{"compound": "tetragonal Ca₂Ge₄Ir₃Pd", "space_group": "P4̄m2", "method": "ML-DFT-r2SCAN", "incompressibility K [GPa]": 134}
{"compound": "rhombohedral Cl₃LiMg", "space_group": "R3c", "method": "ML-r2SCAN+rVV10", "incompressibility K [GPa]": 37}